Machine-learning estimates for possibly hypothetical materials (not calculations).

When the (010) face of Sr<sub>3</sub>H<sub>28</sub>IrRh<sub>8</sub> (Cmmm, no. 65) is calculated with ML-r2SCAN+rVV10, the E<sub>vac</sub> − E<sub>F</sub> is 3.35 eV.